Surrogate-model predictions

Within ML-predicted HSE06, the Hf vacancy paired with the Co interstitial in zircon-type HfSiO4 (remark: shallow levels aren't counted) is found to have a (-2/-1) charge transition level above the VBM of 2.42 eV. Within ML-estimated HSE06, As replacing O paired with Zn replacing Ga in beta-Ga2O3 (remark: shallow levels aren't counted) is found to have a (-2/-1) charge transition level above the VBM of 3.28 eV. Within surrogate HSE06, S replacing O paired with Y replacing Hf in monoclinic HfO2 (P21/c, monoclinic) (remark: shallow levels aren't counted) is found to have a (+5/+7) charge transition level above the VBM of 0.54 eV. La on Ge's site next to Si on Ge's site in α-quartz GeO2 (P3121) was studied in ML-estimated HSE06 (remark: shallow levels aren't counted), where its (+1/+2) charge transition level above the VBM equals 0.61 eV. Na on Zn's site next to Sr on Zn's site in wurtzite ZnO (P63mc) was studied in estimated HSE06 (remark: shallow levels aren't counted), where its (-1/0) charge transition level above the VBM equals 0.2 eV. Cl replacing N paired with Fe replacing Al in wurtzite AlN (P63mc, hexagonal) was studied in estimated HSE06 (remark: shallow levels aren't counted), where its (-1/0) charge transition level above the VBM equals 5.27 eV. Ag replacing Si paired with N replacing O in α-quartz SiO2 was studied in ML-estimated HSE06 (remark: shallow levels aren't counted), where its (-4/-3) charge transition level above the VBM equals 5.98 eV. Within ML-HSE06, N on O's site next to interstitial Ni in monoclinic ZrO2 (P21/c) (remark: shallow levels aren't counted) is found to have a (+3/+4) charge transition level above the VBM of 1.2 eV. Within surrogate HSE06, B replacing Al paired with the Na interstitial in θ-Al2O3 (C2/m, monoclinic) (remark: shallow levels aren't counted) is found to have a (-1/+1) charge transition level above the VBM of 6.06 eV. Within surrogate HSE06, interstitial Cr next to interstitial H in zinc-blende GaAs (F-43m) (remark: shallow levels aren't counted) is found to have a (0/+1) charge transition level above the VBM of 0.68 eV. Within estimated HSE06, N on C's site next to Si on C's site in C (Fd-3m) (remark: shallow levels aren't counted) is found to have a (-1/0) charge transition level above the VBM of 4.3 eV. P on In's site next to Sr on In's site in zinc-blende InP (F-43m) was studied in ML-predicted HSE06 (remark: shallow levels aren't counted), where its (0/+1) charge transition level above the VBM equals 1.27 eV. Vanadium replacing Si paired with the Cu interstitial in 4H-SiC was studied in ML-estimated HSE06 (remark: shallow levels aren't counted), where its (-1/0) charge transition level above the VBM equals 3.01 eV. Ga replacing Sn paired with the Mn interstitial in rutile SnO2 was studied in ML-estimated HSE06 (remark: shallow levels aren't counted), where its (+1/+2) charge transition level above the VBM equals 1.79 eV. Within ML-predicted HSE06, interstitial Cl next to interstitial Ga in wurtzite GaN (P63mc) (remark: shallow levels aren't counted) is found to have a (0/+1) charge transition level above the VBM of 2.5 eV. Within ML-predicted HSE06, P replacing Si paired with the Cr interstitial in sinoite (Si2N2O) (remark: shallow levels aren't counted) is found to have a (-2/-1) charge transition level above the VBM of 5.91 eV. Ta replacing Zn paired with antisite Zn on the Ga sublattice in InGaZnO4 (P2/m, monoclinic) (an ordered alloy) was studied in ML-estimated HSE06 (remark: shallow levels aren't counted), where its (+1/+2) charge transition level above the VBM equals 2.73 eV. Within ML-predicted HSE06, the Co interstitial paired with the H interstitial in diamond cubic Si (Fd-3m, cubic) (remark: shallow levels aren't counted) is found to have a (0/+2) charge transition level above the VBM of 0.06 eV. Within ML-predicted HSE06, Si on Ge's site next to interstitial Cl in diamond-cubic Ge (Fd-3m) (remark: shallow levels aren't counted) is found to have a (0/+1) charge transition level above the VBM of 0.7 eV. I replacing Te paired with Si replacing Zn in cubic ZnTe was studied in ML-estimated HSE06 (remark: shallow levels aren't counted), where its (+1/+3) charge transition level above the VBM equals 0.57 eV. Be replacing La paired with C replacing La in rhombohedral LaAlO3 was studied in estimated HSE06 (remark: shallow levels aren't counted), where its (-2/0) charge transition level above the VBM equals 3.52 eV. P replacing O paired with the C interstitial in rutile TiO2 (P42/mnm, tetragonal) was studied in ML-predicted HSE06 (remark: shallow levels aren't counted), where its (+7/+8) charge transition level above the VBM equals 1.34 eV. Li replacing B paired with Mn replacing B in hexagonal BN was studied in ML-predicted HSE06 (remark: shallow levels aren't counted), where its (-1/0) charge transition level above the VBM equals 2.36 eV. Within ML-predicted HSE06, C replacing O paired with Si replacing Zr in HfZrO4 (Pc, monoclinic) (an ordered alloy) (remark: shallow levels aren't counted) is found to have a (+4/+6) charge transition level above the VBM of 2.23 eV. Within ML-estimated HSE06, Te replacing O paired with W replacing In in c-In2O3 (remark: shallow levels aren't counted) is found to have a (+1/+2) charge transition level above the VBM of 2.47 eV. Within ML-predicted HSE06, F replacing O paired with Sn replacing La in hexagonal La2O3 (P-3m1, trigonal) (remark: shallow levels aren't counted) is found to have a (0/+2) charge transition level above the VBM of 3.47 eV. Within ML-predicted HSE06, Se replacing As paired with the H interstitial in c-BAs (remark: shallow levels aren't counted) is found to have a (0/+1) charge transition level above the VBM of 0.1 eV. Within ML-estimated HSE06, Ag replacing Si paired with Al replacing Si in beta-Si3N4 (remark: shallow levels aren't counted) is found to have a (-4/-3) charge transition level above the VBM of 3.74 eV. Se replacing Sb paired with W replacing Ga in zinc-blende GaSb was studied in estimated HSE06 (remark: shallow levels aren't counted), where its (0/+1) charge transition level above the VBM equals 0.36 eV.